| crystal | symmetry | functional | bulk resistivity at room temperature [micro-ohm cm] |
|---|---|---|---|
| Co7 Ir2 Ni4 Zr14 | P-6m2, hexagonal | ML-DFT (r2SCAN) | 118 |
| Au1 La1 Rh1 | Cmm2, orthorhombic | ML-PBEsol + SOC | 54 |
| As2 Mn1 Rh1 | Pmn21, orthorhombic | ML-PBEsol + SOC | 66 |
| LiPd2Bi2 | I4/mmm | ML-DFT (r2SCAN) | 28.2 |
| In1 Ni1 Rh1 Ti1 | I-4m2, tetragonal | ML-DFT (PBEsol) | 40.5 |
| Ni2MnGe | P4/mmm | ML-DFT (r2SCAN) | 26.9 |
| Ag2 Pt1 Sr1 | Cmcm, orthorhombic | ML-PBEsol + SOC | 14.3 |
| Fe3 Hf1 Pd2 | P4/nmm, tetragonal | ML-DFT (r2SCAN) | 19.5 |
| Ac4AsSe3 | Pm-3m | ML-DFT (r2SCAN) | 20.4 |
| Ge2 La2 Pb1 | Cmmm, orthorhombic | ML-DFT (r2SCAN) | 53 |
| La1 Ru1 Zn5 | P4/mmm, tetragonal | ML-DFT (r2SCAN) | 34.9 |
| Co2 La1 Pd2 | I4/mmm, tetragonal | ML-DFT (r2SCAN) | 23.3 |
| Ca4Ir2WN5 | P3m1 | ML-DFT (r2SCAN) | 28.8 |
| Ag2GaSnS4 | I-4 | ML-DFT (r2SCAN) | 129 |
| As1 Nb2 Se2 | P63/mmc, hexagonal | ML-DFT (r2SCAN) | 113 |
| ScPtSi2 | Cmcm | ML-DFT (r2SCAN) | 25.8 |